Formula; Space group; System; Functional; Remark; Result
V3As; P4_2/n, #86; neutral As vacancy (Vac_As), μ_As at the As-rich limit; ML-r2SCAN meta-GGA; -; formation energy 4.33 eV
Ag2HgSnTeS3; Cm; -; ML-r2SCAN meta-GGA; -; static dielectric constant 15.3
TiAlAsO6; P4_2nm, #102; -; ML-r2SCAN+U; -; predicted band gap 2.01 eV
SmScS2; R-3m; -; ML-r2SCAN meta-GGA; -; bulk modulus 100 GPa
Ga3Ir4NiY2; P-4m2, #115; -; ML-r2SCAN meta-GGA; -; shear modulus 40.9 GPa
ZnSe/AlGaSb (56.25% Al) interface on a (001) GaSb substrate; -; -; ML-HSE06+SOC; this method failed a lab check; hole barrier from the first layer into the second -1.02 eV
K3Na21Co4Se16; P63mc; -; ML-r2SCANh; -; static dielectric constant 8.3
MoCSe3; P-3m1, #164; temperature: 300; ML-r2SCAN+rVV10; -; mean lattice thermal conductivity with one isotope of each element at 300 K by the Boltzmann equation in r2SCAN 40 W/(m K)
C5H4ClTeO; Pna2_1, #33; -; ML-r2SCAN+rVV10; -; formation energy -0.15 eV per atom
C2/c GdNbO4(010) covered by I4/mcm Mo2B(101); -; -; ML-r2SCAN+rVV10 with HSE06 band edges; "this method failed a lab check; 4f levels left out"; electron barrier 0.78 eV
Mg3LaSb5Se6O6; Cm, #8; -; ML-r2SCANh; -; predicted band gap 1.76 eV
TiAgKTe3; P2_1/m, #11; -; ML-r2SCAN+rVV10; -; bulk modulus 27.9 GPa
amorphous La0.54Si0.46O1.483N0.165; -; -; ML-r2SCAN meta-GGA; a learned potential made the glass; formation energy -3.20 eV/atom
WBiCaNaO6; R3, #146; substitutional C impurity at the W site (C_W); ML-HSE06 hybrid DFT; further charges may be stable; transition level above valence band (+1/0) 1.00 eV
Al3Ga2Au; C2/m, #12; -; ML-r2SCAN meta-GGA; -; predicted band gap 0.00 eV
film of Fm-3m MgO(100) on F-43m CdTe(110), lattice match 3; -; -; ML-r2SCAN+rVV10; this method failed a lab check; work of separation 0.26 J/m²
monolayer SnS on NiAl(110); -; -; ML-r2SCAN+rVV10; -; unrelaxed work of separation 1.08 J/m²
Si9H4Cl3Ag; P21/c; -; ML-r2SCAN+rVV10; -; predicted band gap 1.59 eV
Au2Ca5N4; P4/ncc, #130; -; ML-HSE06 hybrid DFT; -; electronic permittivity 6.33
CoCuRbO2 (001) surface; Fmmm, #69; -; ML-r2SCAN+U; -; ionization energy 1.70 eV
V3Si (100) surface; Pm-3n, #223; -; an ML model of the study of adsorption in HSE06 (starting from r2SCAN's structures); -; adsorption energy of H by HSE06 -1.19 eV
amorphous Y66La19N8H7 (2.781 g/cm3); -; -; ML-r2SCAN+rVV10; a learned potential made the glass; Young's modulus 66 GPa
Pa4Ba4KO22; Fd-3m, #227; -; ML-r2SCAN+rVV10; -; predicted band gap 0.00 eV
CsH2PO3 (10-1) surface; P2_1/c, #14; from the bulk band edges; ML-r2SCAN meta-GGA; -; ionization energy 6.82 eV
NbTiZrLa2SbO12 (001) surface; P-1, #2; -; ML-r2SCAN meta-GGA; -; surface energy 0.96 J/m²
film of Fm-3m Li2S(110) on F-43m InAs(110); -; -; ML-r2SCAN+rVV10; this method failed a lab check; work of separation 0.73 J/m²
BaS9; P1, #1; -; ML-r2SCAN+D4; -; mean lattice thermal conductivity with one isotope of each element at 300 K by the Boltzmann equation in r2SCAN 0.57 W/(m K)
BeZn3Te4 (100) surface; I-42m, #121; -; ML-r2SCAN+rVV10; -; ionization energy 5.43 eV
HgCa2TeO6; I4/m, #87; -; ML-r2SCAN+U and HSE06; -; electronic permittivity 3.99
Fd-3m MgAl2O4(111) on P-43m Cu3NbSe4(110), fit 2; -; -; ML-r2SCAN+rVV10 with HSE06 band edges; -; valence offset (film less substrate) -1.59 eV
monolayer GeSe on ZrTe2; -; -; ML-r2SCAN+rVV10 with HSE06 band edges; this method failed a lab check; electron barrier 1.64 eV
Ti2NiB2; Cmmm; -; ML-r2SCAN meta-GGA; -; plasma frequency 4.15 eV